Q: What does ML-r2SCAN with HSE06 band edges give for ScPd3 on GaAs(110) (remark: this method failed a lab check)?
A: The Schottky barrier Φn is 0.57 eV.

Q: What does ML-r2SCAN with HSE06 band edges give for Ti5Sn3 on a GaAs (100) substrate (remark: this method failed a lab check)?
A: The Schottky barrier Φn is 0.61 eV.

Q: What does ML-r²SCAN give for the (1 0 0) face of AlHg2AgS4 (I-42m, no. 121) (from the bulk band edges)?
A: The ionization potential (IP) is 6.27 eV.

Task: estimate the ML-r²SCAN result for Zr5KSe6 (P-6m2, no. 187).
Answer: formation enthalpy -1.52 eV/atom

Task: estimate the ML-r²SCAN result for tellurium dissolved at low concentration in Rh (rhodium) (Pm-3n, no. 223).
Answer: solution energy referenced to the solute's elemental chemical potential 0.26 eV

Q: What does ML-r2SCAN+rVV10 give for amorphous Al–N (39 at.% Al and 61 at.% N, density 2.604 g/cm³) (remark: a learned potential made the glass)?
A: The energy of formation ΔEf is -1.19 eV/atom.

Q: What does ML-r2SCAN+U give for Mn3Ba3F14 (P2/m, no. 10)?
A: The hole eff. mass is 12.6 m_0.

Q: What does ML-r2SCAN+rVV10 with HSE06 band edges give for Pr2O3 (110) [Ia-3]/ZrO2 (100) [P42/nmc], fit 2 (remark: 4f levels left out)?
A: The Ev(film) - Ev(substrate) is -0.01 eV.

Q: What does ML-HSE give for N at the Se position in Ca2SrSe3 (P-3m1, no. 164) (remark: further charges may be stable)?
A: The E(0/−) - E_VBM is 1.07 eV.

Task: estimate the ML-r²SCAN result for Pd3Fe5 (P-1, no. 2).
Answer: bulk resistivity at room temperature 6.8 μΩ·cm

Task: estimate the ML-r2SCAN+rVV10 result for Na2PtO2 (010) [Immm] deposited on Pt2Si (112) [I4/mmm], fit 2 (remark: this method failed a lab check).
Answer: work of interfacial separation 1.43 J/m²

Task: estimate the ML-r²SCAN result for the (1 0 2) face of PtCo3Pd8 (I4/mmm, no. 139).
Answer: E_vac − EF 4.81 eV

Task: estimate the ML-r2SCAN with HSE06's shift result for amorphous Bi57La27Pb16 oxide (remark: a learned potential made the glass; this method failed a lab check).
Answer: predicted Tauc band gap 2.97 eV

Task: estimate the ML-HSE06 + spin-orbit coupling result for GaSb/In0.25Ga0.75As0.4375Sb0.5625 on AlAs0.625Sb0.375(001) (remark: this method failed a lab check).
Answer: Ec(second layer) - Ec(first layer) -0.44 eV

Task: estimate the ML-r²SCAN result for CoAl on an InAlAs2 (001) substrate.
Answer: interface energy per unit area 1.39 J/m²

Task: estimate the ML-r²SCAN result for a-SiO2/(Zr,Sn)Ox/a-HfO2 (Zr:Sn = 75:25 in the interlayer) (remark: a learned potential made the glass; this method failed a lab check; the HfO2 is largely crystalline).
Answer: Vth shift -0.140 V

Task: estimate the ML-r2SCAN with HSE06 band edges result for ScPt3 on BeTe(110) (remark: this method failed a lab check).
Answer: Schottky barrier Φn 1.82 eV

Task: estimate the ML-r2SCAN+rVV10 with HSE06 band edges result for Te vacancy in K2Sr2Te3 (R-3m) (remark: further charges may be stable).
Answer: E(0/−) - E_VBM 3.02 eV

Task: estimate the ML model of a learned potential result for amorphous Ta–Te–Se (28 at.% Ta, 11 at.% Te and 61 at.% Se).
Answer: specific mass 5.37 g/cm³

Task: estimate the ML-r²SCAN result for the (01-12) face of Co7Mn2Dy3 (R-3m, no. 166).
Answer: E_vac − EF 3.53 eV

Q: What does ML-r2SCAN+rVV10 give for amorphous Si70Al30 oxynitride with 7% N (remark: a learned potential made the glass)?
A: The energy of formation ΔEf is -2.85 eV/atom.

Q: What does an ML model of a dielectric-dependent hybrid + spin-orbit coupling give for the SrSnO3–KTa0.5Nb0.5O3 heterointerface grown on LaScO3(001) (remark: this method failed a lab check)?
A: The Ec(second layer) - Ec(first layer) is -0.48 eV.

Task: estimate the ML-r2SCAN, averaged at 300 K, over all directions result for DySc3N4 (P2/c).
Answer: average hole effective mass 0.46 m_0

Q: What does ML-HSE give for SnAg2CaS4 (P-42m, no. 111)?
A: The predicted VBM–CBM gap is 1.79 eV.